Estimated by a model fitted to DFT

Task: estimate the estimated HSE06 result for the Zn vacancy and one As atom in place of a host O atom side by side in InGaZnO4 (P2/m) (an ordered alloy) (remark: shallow levels aren't counted).
Answer: ε(+3/+2) referenced to the valence band edge 1.58 eV

Q: What does ML-predicted HSE06 give for Ni on interstitial sites with charge +1 in Al2O3 (θ-phase)?
A: The migration barrier is 0.21 eV.